Calculated results with some random noise added

We ran approximate HSE06 on the C_O–V_O complex, q = -2 in HfO2 (polar orthorhombic) and found that its migration barrier (along [0 0 1]) is 2.97 eV.